Machine-learning estimates, not calculations

{"compound": "2H-AlN", "system": "nearest-neighbor pair of a Fe atom at an interstitial site and I replacing a N atom", "method": "ML-estimated HSE06", "binding energy when E_F lies at mid-gap [eV]": -0.35}
{"compound": "4H-SiC", "space_group": "P63mc", "system": "nearest-neighbor pair of a Mn atom at an interstitial site and Al at a Si site", "method": "estimated HSE06", "binding energy for all-neutral constituents [eV]": 2.75}
{"compound": "β-Si3N4", "system": "nearest-neighbour configuration of one C atom in place of a host Si atom and the Fe interstitial", "method": "ML-predicted HSE06", "fixed-charge binding energy for C_Si(-2) + Fe_i(0) → C_Si–Fe_i(-2) [eV]": 2.37}
{"compound": "polar orthorhombic HfO2", "system": "Ag atom occupying a Hf site paired with a Be interstitial", "method": "estimated HSE06", "binding energy associated with Ag_Hf(+1) + Be_i(+2) → Ag_Hf–Be_i(+3) [eV]": 0.21}
{"compound": "α-Al2O3", "system": "first-neighbour pair formed by an interstitial C atom and Li at a site normally held by Al", "method": "ML-estimated HSE06", "binding energy of the complex formed via Li_Al(-2) + C_i(0) → Li_Al–C_i(-2) [eV]": 0.61}
{"compound": "zinc-blende InP", "space_group": "F-43m", "system": "calcium replacing an indium atom paired with a V_In vacancy", "method": "estimated HSE06", "binding energy for all-neutral constituents [eV]": 1.42}
{"compound": "monoclinic ZrO2", "system": "Hf_Zr-W_Zr pair", "method": "ML-predicted HSE06", "binding energy (positive if they attract) (Fermi level at the conduction band's bottom) [eV]": -0.02}
{"compound": "wurtzite GaN", "space_group": "P63mc", "system": "Sb_Ga-H_i pair", "method": "ML-predicted HSE06", "equilibrium binding energy at mid-gap [eV]": -0.9}
{"compound": "low quartz (SiO2)", "system": "first-neighbour pair formed by P on the O sublattice and a single Mg atom replacing Si", "method": "estimated HSE06", "Fermi-level-dependent binding energy at the conduction band's bottom [eV]": -1.34}
{"compound": "germanium", "system": "nearest-neighbour pair of the Fe_i defect and the Si_Ge substitutional defect", "method": "ML-predicted HSE06", "neutral complex dissociation energy [eV]": 0.09}
{"compound": "h-BN", "space_group": "P63/mmc", "system": "F on N's site next to interstitial Cl", "method": "ML-predicted HSE06", "binding energy (positive if they attract) (F_N(0) + Cl_i(0) → F_N–Cl_i(0)) [eV]": 3.18}
{"compound": "zinc-blende GaAs", "system": "Li_i defect next to an extra Cl atom between lattice sites", "method": "ML-HSE06", "complex binding energy for total charge 0 [eV]": 0.64}
{"compound": "β-Ga2O3", "system": "Mg on the Ga site beside Ca at a Ga site", "method": "ML-predicted HSE06", "binding energy for E_F pinned at mid-gap [eV]": -0.47}